These calculated values have been blurred a little, so none is exact.

The approximate HSE06 hybrid DFT functional places the association energy (neutral defects, energy cost of separating the pair) for barium substituting for hafnium complexed with lutetium substituting for hafnium in monoclinic hafnium dioxide (P2$_1$/c) (remark: the host may rearrange around Ba_Hf–Lu_Hf(0); the host may rearrange around Ba_Hf(0)) at 0.79 eV.
If approximate HSE06 hybrid DFT is used for nitrogen substituting for oxygen complexed with an oxygen vacancy in α-quartz silicon dioxide (P3$_2$21) (remark: N_O–v_O(0) has rearranged away from the named sites), the resulting association energy (neutral defects, energy cost of separating the pair) is about 1.64 eV.
The predicted association energy (neutral defects, energy cost of separating the pair) for oxygen substituting for phosphorus complexed with an indium vacancy in indium(III) phosphide (InP) (remark: O_P–v_In can rearrange into a lower defect; v_In(0) can rearrange into a lower defect; the host may rearrange around v_In(0); v_In can rearrange into a lower defect), using approximate HSE06 hybrid DFT, is 2.71 eV.
As for sodium substituting for magnesium complexed with titanium substituting for magnesium in magnesia (MgO), the association energy (neutral defects, energy cost of separating the pair) with approximate HSE06 hybrid DFT comes out at about 4.8 eV.
